Surrogate-model predictions

1. Al-ended 211 MAX-structured Ti2AlN(0001) covered by W(110): surrogate r2SCAN+rVV10 (remark: this method has passed no lab check, and failed one on pairs that react) work of separation 4.77 J/m²
2. ferroelectric orthorhombic ZrO2(110)/tetragonal CdZnTe2(100) [zincblende (110)]: surrogate r2SCAN+rVV10 work of separation 0.58 J/m²
3. C15 YNi2(111)/pyrite-type PdAs2(100): surrogate r2SCAN+rVV10 work of separation 3.06 J/m²
4. rhombohedral PdCoO2(01-12)/hexagonal CdS(10-10): surrogate r2SCAN+rVV10 (remark: this method failed a lab check: work of separation) work of separation 0.79 J/m²
5. tetragonal CuGaSe2(101)/cubic CsPbBr3(110): surrogate r2SCAN+rVV10 work of separation 0.29 J/m²
6. HfO2(001) (baddeleyite type) covered by Ir(111): surrogate r2SCAN+rVV10 (remark: this method failed a lab check: a work of adhesion's change between two substrates) work of separation 1.48 J/m²
7. tetragonal CuAl2(101)/orthorhombic CoB(001): surrogate r2SCAN+rVV10 work of separation 3.61 J/m²
8. P6222 NbGe2(10-10) on Ibam Ba2ZnAs2(110): surrogate r2SCAN+rVV10 (remark: this method failed a lab check: work of separation) work of separation 1.28 J/m²
9. cubic LuMg(100)/tetragonal CuAu(001): surrogate r2SCAN+rVV10 work of separation 3.77 J/m²
10. β-PbF2(110)/tetragonal AlGaAs2(001) [zincblende (100)]: surrogate r2SCAN+rVV10 work of separation 0.47 J/m²
11. Fm-3m Cu(111) on P4/nmm BiOF(001): surrogate r2SCAN+rVV10 (remark: this method failed a lab check: work of separation) work of separation 0.72 J/m²
12. P4/mmm BaNb4O6(001) on Pnma SrNbO3(010): surrogate r2SCAN+rVV10 work of separation 2.77 J/m²
13. monoclinic Pt3Si(11-1)/cubic Rb2O(111): surrogate r2SCAN+rVV10 (remark: this method failed a lab check: work of separation) work of separation 0.81 J/m²
14. hexagonal Ti2InN(0001)/rock-salt MgO(100): surrogate r2SCAN+rVV10 (remark: this method failed a lab check: work of separation) work of separation 0.97 J/m²
15. cubic CoSi(100)/orthorhombic Ba2PdF6(100): surrogate r2SCAN+rVV10 (remark: this method failed a lab check: work of separation) work of separation 1.13 J/m²
16. tetragonal PdHg(111)/cubic TaN(100): surrogate r2SCAN+rVV10 work of separation 1.94 J/m²
17. cubic Cu3Au(100)/cubic PdCu3(111): surrogate r2SCAN+rVV10 work of separation 3.48 J/m²
18. tetragonal Pd4Se(001)/rhombohedral NaInSe2(10-14): surrogate r2SCAN+rVV10 (remark: this method failed a lab check: work of separation) work of separation 1.47 J/m²
19. FeB-structured HfSi(111) covered by Y(0001): surrogate r2SCAN+rVV10 (remark: this method has passed no lab check, and failed one on pairs that react) work of separation 2.72 J/m²
20. Pt3Sn(111) on PdSi(011) (MnP structure): surrogate r2SCAN+rVV10 (remark: this method has passed no lab check, and failed one on pairs that react) work of separation 2.97 J/m²
21. C15 MgCu2(100)/monoclinic HfS3(001): surrogate r2SCAN+rVV10 (remark: this method failed a lab check: work of separation) work of separation 1.21 J/m²
22. cubic SrMg(111)/rhombohedral NiCl2(0001): surrogate r2SCAN+rVV10 (remark: this method failed a lab check: work of separation) work of separation 0.47 J/m²
23. rhombohedral Sb(01-15)/tetragonal YSi2(001): surrogate r2SCAN+rVV10 work of separation 0.81 J/m²
24. fcc Ag(100)/cubic ThN(100): surrogate r2SCAN+rVV10 work of separation 1.83 J/m²